At the ML-r2SCAN meta-GGA level, a neutral O vacancy in Y3Ga5O12 (space group Ia-3d) (O-rich) shows a defect formation energy of 5.00 eV. According to ML-r2SCAN meta-GGA, hexagonal HfRh3Ge2 (space group P6_3/mmc, hexagonal) has a Drude plasma energy ħΩ_p of 3.91 eV.